| crystal | symmetry | case | functional | remark | result |
|---|---|---|---|---|---|
| Mg2BrI3 | R-3m | selenium substitutional on iodine (SeI) | ML-DD-RSH-CAM | further charges may be stable | (+1/0) defect level above the top of the valence band 1.35 eV |
| monoclinic HfTe3(001)/sulvanite-type Cu3TaTe4(100) | - | - | ML-r²SCAN+rVV10 with HSE06 band edges | this method failed a lab check | n-type Schottky barrier height 1.39 eV |
| ReBrCl3 | Pbca | - | ML-r²SCAN+rVV10 | - | formation energy per atom -0.77 eV per atom |
| In2TeSe2 | I4_1md | tellurium on the indium site (TeIn) | ML-DFT-HSE06 | further charges may be stable | (0/-1) defect level above the top of the valence band 0.99 eV |
| fcc copper | - | dilute Ti solute | ML-DFT-r2SCAN | - | solution enthalpy referenced to the pure solute element 0.26 eV |
| dimolybdenum nitride | I4_1/amd | V_N migration, path: the easiest | ML-r²SCAN on a learned potential's paths | - | migration energy 1.88 eV |
| Li3Tl(NO3)4 | R32 | oxygen self-interstitial (O_i) | ML-DFT-HSE06 | further charges may be stable | (0/-1) defect level above the top of the valence band 2.42 eV |
| MoSSe monolayer (Se side down) contacted by Tl(0001) | - | - | ML-r²SCAN+rVV10 with HSE06 band edges | this method failed a lab check | n-type Schottky barrier height 0.45 eV |
| a-SiO2/a-HfO2 (oxide layer: 50% Be + 50% La) | - | - | ML-DFT-r2SCAN | a learned potential made the glass; this method failed a lab check; the HfO2 is largely crystalline | threshold voltage shift -0.354 V |
| SrCa3Mn8O16 | Pmn21 | - | ML-r²SCAN+U | - | CBM effective mass 3.4 m0 |
| Re(0001)/Nb2O5(100) | - | - | ML-r²SCAN+rVV10 with HSE06 band edges | - | n-type Schottky barrier height 0.67 eV |
| Ag(001)/KTaO3(110) | - | - | ML-r²SCAN+rVV10 with HSE06 band edges | - | n-type Schottky barrier height -0.40 eV |
| LuCuNbS3 | Cmm2 | - | ML-DFT-r2SCAN | without LO-TO splitting | highest phonon wavenumber at q = 0 (without LO–TO splitting) 373 1/cm |
| Sc4As3S | R-3m | - | ML-DFT-r2SCAN | - | plasma frequency ωp 3.61 eV |
| Ta4SiB | P4/mcc | - | ML-DFT-r2SCAN | - | G 164 GPa |
| 53.8In2O3-24.6TeO2-21.5TiO2 glass (mol%) | - | - | ML-DFT-r2SCAN | a learned potential made the glass | static k value 18.3 |
| Ca7MnIn2O11 | I4/mmm | - | ML-DFT-HSE06 | - | high-frequency dielectric constant 3.58 |
| In0.875Al0.125As0.6875P0.3125/InAs0.125P0.875 on InAs0.625Sb0.375(110) | - | - | ML-HSE06+SOC | this method failed a lab check | conduction band discontinuity ΔEc (positive if higher in InAs0.125P0.875) 0.08 eV |
| Ba3Re on amorphous Al2O3 | - | - | ML-DFT-r2SCAN | a learned potential made the glass; this method failed a lab check | effective metal work function 3.23 eV |
| Lu5Si3/Ge(100) Schottky contact | - | - | ML-r²SCAN with HSE06 band edges | this method failed a lab check | n-type Schottky barrier height 0.27 eV |
| Os2VGa | Fm-3m | - | ML-DFT-r2SCAN | - | plasma frequency ωp 1.91 eV |
| HgZn7O8 | Cm | oxygen-site vacancy (VO) | an ML model of the study of a defect (r²SCAN, against HSE06's band edges) | further charges may be stable | E_f(defect) at EF = (EV + EC)/2 for the most favorable chemical potentials 0.96 eV |
| GaAs/In0.0625Ga0.9375Sb, (110) orientation, at the in-plane lattice constant of AlAs0.1875Sb0.8125 | - | - | ML-HSE06+SOC | this method failed a lab check | valence band discontinuity ΔEv (positive if higher in GaAs) -0.42 eV |
| NaAmO2 | I41/amd | - | ML-DFT-r2SCAN | - | formation energy per atom -2.64 eV per atom |
| KTlBaO3 | R-3m | - | ML-DFT-r2SCAN | - | CBM effective mass 0.40 m0 |
| KMgCr4P3C2O19 | P2_1/m | - | ML-r²SCAN+U | - | mh* 12.6 m0 |
| Cs3Ca2Br7 | I4/mmm | - | ML-r²SCAN+rVV10 | - | G 9.3 GPa |
| CuS2Cl bilayer | - | - | ML-r²SCAN+rVV10 | this method failed a lab check | reversible work of separation per unit interface area 0.273 J/m^2 |
| Li2Ca2Mo2O9 | C2/c | temperature: 300 | ML-DFT-r2SCAN | - | isotropic average of the lattice thermal conductivity tensor at 300 K without isotopic disorder (phonon Boltzmann equation, r2SCAN meta-GGA) 1.84 W/m·K |
| Ba4NaSi3Pd5 | Cmc21 | - | ML-DFT-r2SCAN | - | G 16.8 GPa |
| W3Ti electrode on a-HfO2 | - | - | ML-DFT-r2SCAN | a learned potential made the glass; this method failed a lab check | effective metal work function 3.74 eV |
| Ir(111) on LaOBr(001) (matlockite structure) | - | - | ML-r²SCAN+rVV10 with HSE06 band edges | - | n-type Schottky barrier height 2.14 eV |